Bear in mind that CsRb<sub>2</sub>F<sub>3</sub> has an ML-estimated room-temperature thermal conductivity of 1.0 W/(m K).
Bear in mind that Zr0.95Sn0.05W2O8 has an ML-estimated bandgap of 3.7 electron-volts.
Bear in mind that Mn<sub>0.11</sub>Hg<sub>0.89</sub>Se has an ML-estimated room-temperature thermal conductivity of 0.50 W/(m K).
Bear in mind that Ru<sub>0.5</sub>Ir<sub>0.5</sub>O<sub>2</sub> [Pa-3, #205] has an ML-estimated shear modulus of 115 GPa.
Bear in mind that KGdS<sub>2</sub>O<sub>8</sub> has an ML-estimated average atomic volume of 13.18 Å³.
Bear in mind that Mg0.93Cu0.07S has an ML-estimated bandgap of 4.0 electron-volts.
Bear in mind that SrEu<sub>2</sub>P<sub>2</sub> has an ML-estimated characteristic Debye temperature of 250 kelvin.
Bear in mind that Cu<sub>4</sub>N has an ML-estimated shear modulus of 52 GPa.